Rough figures, taken from calculations and perturbed at random.

Question: For a phosphorus-vacancy complex (V$_{Si}$–P$_{Si}$) in c-Si, what is the binding energy (energy cost of separating the pair) for neutral pair from neutral constituents in approximate HSE06? Answer: about 1.74 eV.
Within approximate r2SCAN (VASP, relaxed), the ΔE$_{seg}$ (bulk reference) for Se in a void of the film (site 3, with 2 Hf and 5 Si as neighbours) at a contact of amorphous Hf0.50Si0.50 on Si, sample 4 comes to about -0.4 eV.
Approximate HSE06 puts the binding energy (energy cost of separating the pair) for n-type limit, E$_F$ = E$_c$ for the tellurium-silicon pair (Te$_{As}$–Si$_{Al}$) in B3 AlAs at 0.92 eV.
In the approximate HSE06 with spin–orbit coupling description of the Hg$_{0.25}$Mg$_{0.75}$S$_{0.0625}$Se$_{0.9375}$/Hg$_{0.0625}$Cd$_{0.5625}$Mg$_{0.375}$Se heterojunction (substrate: Hg$_{0.625}$Zn$_{0.375}$Se(001)), the conduction band offset of Hg$_{0.0625}$Cd$_{0.5625}$Mg$_{0.375}$Se with respect to Hg$_{0.25}$Mg$_{0.75}$S$_{0.0625}$Se$_{0.9375}$ is about 0.0 eV.
At the approximate r2SCAN with HSE06 band edges level, the electron barrier height for a LaCu$_2$ contact to Ga$_2$AsP (001) (remark: this method failed its lab check) is about 0.70 eV.
For the hydrogen-carbon pair (H$_{i}$–C$_{O}$) in ordered Hf$_{0.5}$Zr$_{0.5}$O$_2$ (Pc, ordered mixed crystal), the approximate HSE06 metastable (+6/+5) defect level below the bottom of the conduction band is 4.15 eV.
In approximate r2SCAN+rVV10, the unrelaxed work of separation W$_{sep}$ associated with the PdTe$_2$/1L-antimonene contact is 0.07 J/m^2.
The value we adopt for the approximate HSE06 binding energy (energy cost of separating the pair) for neutral pair from neutral constituents of Al on Si's site next to interstitial Na in alpha-quartz SiO2 (P3221) is 7.8 eV.
Based on approximate r2SCAN with HSE06 band edges, the hole barrier height for Sr on BAs(110) (remark: this method failed a lab check: a barrier's change between two contacts on one III–V crystal; this method failed a lab check: a barrier's change between two nitrides or other such compounds on Si or Ge) is estimated at about 0.84 eV.
Next is Si migration by the vacancy mechanism in Ir (Fm-3m, fcc, on Ir's site, paired with a vacancy of Ir), where approximate r2SCAN puts the E$_b$(sol–vac) (attraction positive) at about 0.21 eV.
As for B for Si in plane 1 (site 2, with 2 Ti, 2 Ge and 2 Si as neighbours) at a contact of amorphous Ti0.33(Si,Ge)0.67 on Si0.5Ge0.5, sample 4, the electron SBH shift with approximate r2SCAN (VASP, relaxed) comes out at 0.1 eV.
Our approximate HSE06 estimate of the (+1/0) defect level above the top of the valence band for the chromium-aluminum pair (Cr$_{i}$–Al$_{Si}$) in diamond cubic Si is about 0.44 eV.
